Estimates for ideal, clean interfaces

| crystal | theory | remark | work of separation [J m-2] |
|---|---|---|---|
| cubic RuAl(110)/orthorhombic PbCl₂(100) | ML-r2SCAN+rVV10 | this method failed a lab check: work of separation | 0.88 |
| trigonal MgAl₂C₂(101̄1)/monoclinic ZnSiO₃(110) | ML-r2SCAN+rVV10 | - | 1.6 |
| R-3m B6P(10-11) on P42/mnm MnO2(100) | ML-r2SCAN+rVV10 | - | 3.27 |
| cubic ScAl₃(111)/rhombohedral CuAlO₂(011̄2) | ML-r2SCAN+rVV10 | this method failed a lab check: work of separation | 1.27 |
| rhombohedral Y₂C(101̄4)/tetragonal Mo₅Si₃(110) | ML-r2SCAN+rVV10 | - | 2.68 |
| trigonal Ta₂C(011̄1)/cubic Cu₃NbS₄(110) | ML-r2SCAN+rVV10 | this method failed a lab check: work of separation | 1.85 |
| C40 TaGe₂(101̄0)/orthorhombic Ni₃B(010) | ML-r2SCAN+rVV10 | - | 4.35 |
| fcc Rh(110)/monoclinic Ta₂O₅(110) | ML-r2SCAN+rVV10 | this method failed a lab check: work of separation | 1.57 |
| Pt₃Sn(111) in contact with B-ended MgB₂(0001) | ML-r2SCAN+rVV10 | this method has passed no lab check, and failed one on pairs that react | 3.42 |
| monoclinic Sr₂B₂O₅(001)/cubic RbCaF₃(110) | ML-r2SCAN+rVV10 | - | 0.73 |
| orthorhombic Ti₉Se₂(010)/cubic Rb₂O(100) | ML-r2SCAN+rVV10 | this method failed a lab check: work of separation | 0.4 |
| cubic ErSb(100)/hexagonal Hf(101̄0) | ML-r2SCAN+rVV10 | - | 2.22 |
| rhombohedral NiS(022̄1)/cubic Ag₂O(110) | ML-r2SCAN+rVV10 | this method failed a lab check: work of separation | 1.34 |
| Cmcm FeAl6(001) on Fm-3m Li2Te(110) | ML-r2SCAN+rVV10 | this method failed a lab check: work of separation | 0.63 |
| tetragonal Nb₂₁S₈(100)/orthorhombic Cs₂Se₃(110) | ML-r2SCAN+rVV10 | this method failed a lab check: work of separation | 1.59 |
| P4/mmm BaNb4O6(001) on Pbca PdSe2(001) | ML-r2SCAN+rVV10 | this method failed a lab check: work of separation | 1.06 |
| orthorhombic Sr₂Ta₂O₇(010)/cubic K₂SnCl₆(110) | ML-r2SCAN+rVV10 | - | 0.21 |
| cubic FeRh(110)/trigonal Er₂O₂Se(0001) | ML-r2SCAN+rVV10 | this method failed a lab check: work of separation | 1.78 |
| Pm-3m FeNi3(100) on F-43m YNiSb(110) | ML-r2SCAN+rVV10 | this method failed a lab check: work of separation | 3.14 |
| Pu2C3-type Y₂C₃(110)/hexagonal Tc(0001) | ML-r2SCAN+rVV10 | - | 2.71 |
| Nb(110) in contact with PdSi(011) | ML-r2SCAN+rVV10 | this method has passed no lab check, and failed one on pairs that react | 3.57 |
| tetragonal Ba₃In₂O₆(001)/cubic ZnGa₂O₄(100) | ML-r2SCAN+rVV10 | - | 1.5 |
| Fdd2 Ag2O3(010) on I4/mcm TlInSe2(110) | ML-r2SCAN+rVV10 | - | 1.9 |
| hexagonal LaCu₂(101̄0)/bcc Ta(100) | ML-r2SCAN+rVV10 | - | 3.87 |